These calculated values have been blurred a little, so none is exact

crystal & symmetry & case & theory & remark & result \\
\hline
wurtzite AlN & P63mc & Y_Al substitutional defect next to substitutional S on the N site & approximate HSE06 & - & E(+1/0) − E_VBM 5.01 eV \\
polar orthorhombic HfO2 & - & substitutional Ta on the Hf site and La substituting for Hf on neighbouring sites & approximate HSE06 & - & energy of the 0/-1 transition above the valence band top 4.31 eV \\
α-Al2O3 & - & Ca on Al's site next to La on Al's site & approximate HSE06 & the host may rearrange around Ca_Al–La_Al(+1) & ε(+2/+1) − E_V 0.57 eV \\
wurtzite GaN & P63mc & Be on Ga's site next to P on N's site & approximate HSE06 & Be_Ga–P_N can rearrange into a lower defect & transition level above valence band (0/-1) 1.16 eV \\
Hf0.5Zr0.5O2 in hafnia's polar orthorhombic form, with Hf and Zr in alternate (001) planes & - & Mg-on-Hf substitution as a nearest neighbour of one Y atom in place of a host Zr atom & approximate HSE06 & the host may rearrange around Mg_Hf–Y_Zr(0) & thermodynamic 0/-1 level above the valence band 1.21 eV \\